C14H15ClN2OPd (P-1); ML-r²SCAN+rVV10; formation energy per atom: -0.11 eV atom⁻¹
Y4Ta2Ti2Sb4O21 (C2/c), neutral O vacancy defect, oxygen-rich environment; ML-r2SCAN meta-GGA; formation energy E_f: 4.20 eV
KAsTeO6 (Imma), (011) surface; ML-r2SCAN meta-GGA; ionisation energy: 5.07 eV
Fe(110)–SrF2(110) interface; ML-r²SCAN+rVV10 (remark: this method failed a lab check); work of separation (WoS): 0.61 J/m^2
Er9Hf4Tl3NiRh3 (R3m); ML-r2SCAN meta-GGA; modulus of rigidity: 38.7 GPa
PuGeF6 (Fm-3m); ML-r2SCAN meta-GGA; incompressibility: 69 GPa
a-ZrO2–Ti3Hf interface, interfacial oxygen 4.5 nm⁻²; ML-r2SCAN meta-GGA (remark: a learned potential made the glass; this method failed a lab check); Φm,eff: 3.59 eV
HgBrF2 (C2/m); ML-HSE06+D3; estimated E_gap: 2.67 eV